ML-DFT (r2SCAN) predicts that Si3O3N2 (Cmc21) (at 300 kelvin) has a 50% thermal conductivity accumulation frequency of 97 cm^-1.
ML-r²SCAN+U predicts that Sn9V6Mg5O23 (Amm2) (at 300 kelvin) has a 50% thermal conductivity accumulation frequency of 50.9 cm^-1.
ML-r²SCAN+rVV10 predicts that Rb6PtTe2 (Immm) (at 300 K) has a 50% thermal conductivity accumulation frequency of 22.6 cm^-1.
ML-DFT (r2SCAN) predicts that GaCuNa2F7 (Pnma) (at 300 kelvin) has a 50% thermal conductivity accumulation frequency of 50.4 cm^-1.
ML-DFT (r2SCAN) predicts that Na2GeTe3 (P21/c) (at 300 kelvin) has a 50% thermal conductivity accumulation frequency of 19.5 cm^-1.
ML-r²SCAN+rVV10 predicts that SnMg2Se3 (P-3m1) (at 300 kelvin) has a 50% thermal conductivity accumulation frequency of 57.8 cm^-1.
ML-DFT (r2SCAN) predicts that AgNb3O8 (Aea2) (at 300 K) has a 50% thermal conductivity accumulation frequency of 116 cm^-1.
ML-DFT (r2SCAN) predicts that SrAs2S4 (Cccm) (at 300 kelvin) has a 50% thermal conductivity accumulation frequency of 43.2 cm^-1.
ML-r²SCAN+U gives MoCrMg2O8 (Pmmm) (at 300 kelvin) a 50% thermal conductivity accumulation frequency of 93 cm^-1.
ML-DFT (r2SCAN) gives Mg2ZrSnBr4O16 (P21) (at 300 K) a 50% thermal conductivity accumulation frequency of 40.5 cm^-1.
ML-r²SCAN+U gives TiLiAsO4 (Pnma) (at 300 kelvin) a 50% thermal conductivity accumulation frequency of 68.5 cm^-1.
ML-DFT (r2SCAN) predicts that SnAg2BaTe4 (P3121) (at 300 kelvin) has a 50% thermal conductivity accumulation frequency of 17.0 cm^-1.
ML-r²SCAN+rVV10 predicts that MgSrCaP2 (Cmc21) (at 300 kelvin) has a 50% thermal conductivity accumulation frequency of 52.8 cm^-1.
ML-DFT (r2SCAN) predicts that AlInAg2O4 (P-3m1) (at 300 kelvin) has a 50% thermal conductivity accumulation frequency of 82.2 cm^-1.
ML-DFT (r2SCAN) gives Cu2SiInS4 (I-42m) (at 300 kelvin) a 50% thermal conductivity accumulation frequency of 33.7 cm^-1.
ML-r²SCAN+rVV10 gives AuCuZnSnSe4 (I-4) (at 300 K) a 50% thermal conductivity accumulation frequency of 31.9 cm^-1.